Values estimated by a neural network for real and hypothetical materials (not calculations).

crystal & space group & theory & result \\
\hline
PbGe(BO3)2 & R-3 & ML-r²SCAN & electron effective mass 0.93 electron masses \\
tetragonal copper gallium diselenide (101) deposited on CaFe2O4-type strontium yttrium oxide (001) & - & ML-r²SCAN+rVV10 with HSE06 band edges & valence offset (film less substrate) 2.08 eV \\